The numbers that follow are not calculations or measurements: all are machine-learned estimates of what the specified method would give. Some random noise has been added.

Evaluating the work of adhesion (energy per area to part the interface into relaxed surfaces, leaving the impurity where the energy is lower) for the interface between TiAl (101) and polar orthorhombic hafnia-structured HfO2 (110) containing C at 0.60 monolayer coverage (remark: this method failed a lab check: a work of adhesion's change between two substrates) with estimated r2SCAN+rVV10 gives 2.00 J m⁻².
[estimated HSE06] The total vacancy-dopant binding energy for the dopant-decorated vacancy In3GeV in Si-I (remark: all defects neutral) is about 5.37 eV.
The minimum segregation energy (interface minus semiconductor interior, at the most favourable site) for Li at an interstitial site at the interface of Y2Au on Si (110) (remark: an idealized interface), according to estimated r²SCAN, is -0.1 eV.
Next is the Te-on-Si substitution at the interface between amorphous Hf0.6Mg0.4O1.6 and Si (001) (remark: an idealized interface; a learned potential made the glass), where estimated r²SCAN puts the segregation energy (best interface site versus semiconductor bulk, negative values favour pile-up) at -0.3 eV.
Q: What is the estimated r²SCAN interfacial segregation energy for an interface between Ca5Ge3 and Si (110) containing In on a host lattice site (remark: an idealized interface)? A: about -1.3 eV.
Our estimated HSE06 estimate of the binding energy E<sub>b</sub> for neutral pair from neutral constituents (> 0 is attractive) for Se on As's site next to Si on As's site in zinc-blende GaAs (F-43m) is about 1.6 eV.
